# Surrogate-model predictions for materials that may not exist (not first-principles results)

We ran ML-r²SCAN+rVV10 on a-Al₀.₄₄Ta₀.₃₂Hf₀.₂₄O₁.₉₄ (remark: a learned potential made the glass) and found that its formation energy is -3.3 eV/atom. We ran ML-r²SCAN+rVV10 with HSE06 band edges on Cd(0001) on Al2O3(01−12) (corundum structure) and found that its electron barrier is 3.7 eV.